Surrogate-model predictions

Q: What does ML-HSE06 give for a complex of substitutional La on the In sublattice and W at an In site in bixbyite In2O3 (space group Ia-3)?
A: The binding energy of the +3 complex is 0.19 eV.

Task: estimate the ML-estimated hybrid DFT (HSE06) result for vanadium diffusing interstitially in ordered zinc-blende Si<sub>0.5</sub>Ge<sub>0.5</sub> (q = 0).
Answer: migration barrier 1.43 eV

Task: estimate the ML-HSE06 result for Ga replacing a Zn atom next to W replacing a Ga atom in crystalline InGaZnO4, with Ga and Zn ordered in rows (remark: shallow levels aren't counted).
Answer: CBM-referenced depth of ε(+3/+2) 0.75 eV

Q: What does surrogate HSE06 give for a complex of phosphorus substituting for sulfur and yttrium at a molybdenum site in 2H-MoS2?
A: The energy lowering upon pairing, P_S(-1) + Y_Mo(-1) + h⁺ → P_S–Y_Mo(-1) is 0.18 eV.

Q: What does ML-estimated HSE06 give for Mn_i, q = +3 in GaSb (zinc-blende)?
A: The long-range migration barrier is 0.78 eV.

Q: What does surrogate HSE06 give for a vacant silicon site next to a H_i interstitial in alpha-quartz SiO2 (space group P3221)?
A: The binding energy of the complex formed via v_Si(-2) + H_i(+1) → v_Si–H_i(-1) is 4.68 eV.

Task: estimate the surrogate HSE06 result for the F_O-Sr_Ti complex in anatase (TiO2).
Answer: pair binding energy at total charge +1 0.39 eV

Task: estimate the estimated HSE06 result for one Zr atom in place of a host Cu atom adjacent to one Na atom in place of a host Cu atom in cuprite Cu2O.
Answer: pair binding energy (Na_Cu(0) + Zr_Cu(0) → Na_Cu–Zr_Cu(0)) 0.19 eV

Task: estimate the estimated HSE06 result for S_i^0 in Al2O3 (space group R-3c) (corundum).
Answer: kinetic barrier to long-range diffusion 1.5 eV

Task: estimate the ML-estimated HSE06 hybrid DFT result for an As-on-Si substitution neighboring the vanadium interstitial in 4H-SiC (space group P63mc, hexagonal).
Answer: pair binding energy (positive if bound) for As_{Si}^• + vanadium_{i}^• ⇌ (As_{Si}-vanadium_{i})^•• -0.25 eV

Q: What does ML-r2SCAN give for the interstitial Ru atom [+2] in zinc-blende ZnSe?
A: The activation energy for migration is 1.08 eV.

Q: What does ML-HSE06 give for the Sn_In-Li_i pair in cubic InP (space group F-43m)?
A: The complex binding energy for total charge +2 is -0.35 eV.

Q: What does ML-estimated r2SCAN give for vacancy-mediated Sn_Zn (V_Zn partner) in charge state 0 in ZnS (zinc-blende)?
A: The migration enthalpy is 1.63 eV.

Q: What does ML-predicted HSE06 give for the P_Zn-Li_i pair in zincite (ZnO)?
A: The complex binding energy, P_Zn(+1) + Li_i(+1) → P_Zn–Li_i(+2) is -0.33 eV.

Q: What does ML-predicted HSE06 give for As in place of one Zr atom paired with a Co_i interstitial in monoclinic ZrO2?
A: The complex binding energy for total charge -1 is 0.86 eV.

Q: What does ML-estimated HSE06 give for substitutional Si on the Ga sublattice paired with interstitial Cu in wurtzite GaN?
A: The binding energy (positive if they attract) (Si_Ga(+1) + Cu_i(-1) → Si_Ga–Cu_i(0)) is 0.83 eV.

Q: What does surrogate HSE06 give for Ca on Sr's site next to I on O's site in antiferrodistortive SrTiO3?
A: The binding energy (positive if they attract) (between neutral defects) is 0.09 eV.

Q: What does ML-estimated HSE06 give for Be substituting for Zr paired with Si in place of one Hf atom in Hf0.5Zr0.5O2 in hafnia's polar orthorhombic form, with Hf and Zr in alternate (001) planes (remark: shallow levels aren't counted)?
A: The depth of the +2/+1 level below the CBM is 4.9 eV.

Q: What does ML-predicted HSE06 give for Cl at a site normally held by O paired with Li occupying one Ga site at nearest-neighbour distance in β-Ga2O3 (remark: shallow levels aren't counted)?
A: The thermodynamic charge transition level (+2/+1) from the valence band is 0.63 eV.

Q: What does ML-estimated HSE06 give for As substituting for O paired with substitutional Ti on the Hf sublattice in monoclinic HfO2 (space group P21/c)?
A: The energy lowering upon pairing, As_O(-1) + Ti_Hf(0) → As_O–Ti_Hf(-1) is 0.8 eV.

Task: estimate the ML-HSE06 result for calcium replacing a silicon atom paired with tin replacing a silicon atom in silicon.
Answer: association energy for Ca_Si(-1) + Sn_Si(0) → Ca_Si–Sn_Si(-1) 0.16 eV

Q: What does ML-predicted HSE06 give for the C_i-Cr_i complex in quartz-type GeO2?
A: The binding energy of the 0 complex is 2.61 eV.

Q: What does surrogate HSE06 give for interstitial Ca as a nearest neighbour of Zr at a site normally held by Ca in cubic CaF2?
A: The binding energy (positive if they attract) (Fermi level at mid-gap) is -1.27 eV.

Q: What does ML-estimated HSE06 give for a nearest-neighbor pair of a beryllium interstitial and substitutional scandium on the lanthanum sublattice in rhombohedral LaAlO3 (space group R-3c)?
A: The binding energy evaluated at mid-gap is 0.64 eV.